Estimates for ideal, clean interfaces

R-3m LiPb(10-11) on R-3c Fe2O3(0001) by ML-r2SCAN+rVV10 (remark: this method failed a lab check: work of separation) -> work of separation 2.51 J/m²
ThGe (100)/SrGa4 (103) stack by ML-r2SCAN+rVV10 -> work of separation 1.51 J/m²
P6/mmm HfB2(0001) on Cmmm Ta5B6(010) by ML-r2SCAN+rVV10 -> work of separation 6.25 J/m²
RbTbSe2 (0001)/indium monoselenide (0001) [P6_3/mmc] stack by ML-r2SCAN+rVV10 -> work of separation 0.24 J/m²
NdCd (110)/SrMg (100) stack by ML-r2SCAN+rVV10 -> work of separation 1.39 J/m²
Pnma ZrGe(010) on Pm-3m TbZn(100) by ML-r2SCAN+rVV10 -> work of separation 2.8 J/m²
tungsten trioxide (001)/palladium disulfide (001) stack by ML-r2SCAN+rVV10 -> work of separation 0.3 J/m²
YZn (100)/magnesium diboride (10-10) stack by ML-r2SCAN+rVV10 -> work of separation 4.61 J/m²
tantalum (110)/Ca-terminated calcium stannate (010) (orthorhombic perovskite structure) by ML-r2SCAN+rVV10 (remark: this method failed a lab check: a work of adhesion's change between two substrates) -> work of separation 1.89 J/m²
yttrium tetraboride (100)/MnIr (110) stack by ML-r2SCAN+rVV10 -> work of separation 3.36 J/m²
PZT 50/50 (110) [perovskite (100)]/cesium auride (110) stack by ML-r2SCAN+rVV10 -> work of separation 0.76 J/m²
YbIn (110)/scandium tantalate (010) stack by ML-r2SCAN+rVV10 (remark: this method failed a lab check: work of separation) -> work of separation 1.63 J/m²
Ti3InN (100)/YPo (100) stack by ML-r2SCAN+rVV10 -> work of separation 1.24 J/m²
I4/mmm Gd2BiO2(001) on P21/m ZrTe3(001) by ML-r2SCAN+rVV10 -> work of separation 2.13 J/m²
SrGa4O7 (100)/LiRhO2 (10-14) stack by ML-r2SCAN+rVV10 -> work of separation 2.11 J/m²
scandium (0001)/indium tantalate (−111) (wolframite structure) by ML-r2SCAN+rVV10 (remark: this method failed a lab check: a work of adhesion's change between two substrates) -> work of separation 3.7 J/m²